Estimated by a model fitted to DFT

formula	symmetry	case	theory	remark	result
cubic boron arsenide	-	Ge_B-H_i pair	estimated HSE06	-	binding energy (positive if they attract) (between neutral defects) 1.6 eV
zinc-blende GaAs	F-43m	Na on Ga's site next to Ti on Ga's site	estimated HSE06	shallow levels aren't counted	transition level above valence band (-1/-2) 1.31 eV
ordered Hf0.5Zr0.5O2	Pc	Be_Zr-Sr_Hf pair, an ordered alloy	estimated HSE06	shallow levels aren't counted	transition level above valence band (-1/-2) 1.45 eV
hexagonal lanthanum oxide	P-3m1	Be_La-N_O pair	surrogate HSE06	shallow levels aren't counted	transition level above valence band (-2/-3) 5.1 eV
theta-alumina	-	C_Al-Mn_i pair	ML-HSE06	-	binding energy (positive if they attract) (Fermi level at the conduction band's bottom) 3.02 eV
beta-silicon nitride	P6_3/m	Br_N-Na_i pair	ML-HSE06	-	binding energy (positive if they attract) (Br_N(0) + Na_i(+1) → Br_N–Na_i(+1)) 0.59 eV
rhombohedral LaAlO3	R-3c	B on La's site next to Fe on La's site	estimated HSE06	shallow levels aren't counted	transition level below conduction band (0/-1) 2.77 eV
GeO2	P42/mnm	B migration by the interstitial mechanism, rutile, charge +3	surrogate HSE06	-	migration barrier 1.05 eV
monoclinic hafnium oxide	P2_1/c	Na_Hf-Re_Hf pair	estimated HSE06	-	binding energy (positive if they attract) (Na_Hf(-3) + Re_Hf(+1) → Na_Hf–Re_Hf(-2)) 0.94 eV
aluminum nitride	-	P_Al-Y_Al pair	estimated HSE06	-	binding energy (positive if they attract) (between neutral defects) 0.57 eV
magnesium oxide	-	migration of the Cl interstitial, singly negative	ML-predicted HSE06	-	migration barrier 1.58 eV
wurtzite beryllium oxide	P6_3mc	Br_O-Ni_i pair	ML-HSE06	-	binding energy (positive if they attract) (Br_O(+1) + Ni_i(+2) → Br_O–Ni_i(+3)) -1.29 eV
cadmium telluride	-	migration of the P interstitial, singly negative	ML-r2SCAN	-	migration barrier 0.72 eV
boron nitride	F-43m	Ta_B-V_B pair	ML-predicted HSE06	shallow levels aren't counted	transition level above valence band (+2/+1) 0.17 eV
2H-molybdenum disulfide	P6_3/mmc	Ba_Mo-Sn_Mo pair	ML-predicted HSE06	-	binding energy (positive if they attract) (Fermi level at the valence band's top) 0.92 eV
C-type yttrium oxide	-	Mg_Y-Co_i pair	ML-HSE06	shallow levels aren't counted	transition level above valence band (+1/0) 2.87 eV